These calculated values have been blurred a little, so none is exact

approximate HSE06 gives Sc at a site normally held by Mg with one Li atom in place of a host Mg atom as its nearest neighbour in rock-salt MgO a Fermi-level-dependent binding energy at the conduction band's bottom of 0.78 eV. approximate HSE06 gives La on the Hf sublattice adjacent to a single N atom replacing O in HfZrO4 [Pc] (an ordered alloy) (remark: La_Hf–N_O(+4) has rearranged away from the named sites; La_Hf–N_O(+4) may not be converged; the host may rearrange around La_Hf(+2); the host may rearrange around N_O(+7); N_O(+7) may not be converged) a Fermi-level-dependent binding energy at the host's own trapped hole's level of 0.2 eV. approximate r2SCAN predicts that Sn(i) in the +4 charge state in ZrO2 (monoclinic) has a hopping barrier for long-range diffusion (along [1 0 1]) of 2.44 eV. approximate HSE06 gives F substituting for O paired with Si substituting for Hf in hafnon, HfSiO4 a binding energy (positive if they attract) (F_O(+1) + Si_Hf(+1) → F_O–Si_Hf(+2)) of 0.97 eV. approximate HSE06 predicts that Ti substituting for Si directly beside C at an interstitial site in 4H-SiC has a E(0/-1) − E_VBM of 2.5 eV. approximate HSE06 predicts that the B_Al-V_Al complex in w-AlN (remark: B_Al–v_Al can rearrange into a lower defect; v_Al can rearrange into a lower defect) has a pair binding energy at total charge +1 of 0.72 eV. approximate r2SCAN gives Sc(Al) diffusing via V(Al), q = -3 in zinc-blende AlAs a kinetic barrier to long-range diffusion (in all three dimensions) of 2.25 eV. approximate HSE06 gives a single Zn atom replacing Cu immediately neighbouring a single N atom replacing O in cuprite Cu2O a binding energy evaluated at the valence band's top of -0.03 eV.